ML estimates for known or invented materials (not calculations):

According to ML-r²SCAN, KSr5Zr4V2N12 [P4mm] has a bulk modulus of 113 GPa.
At the ML-r²SCAN level, Sc2Ni2Ga3 [P6_3/mmc] shows an estimated VBM–CBM gap of 0.00 eV.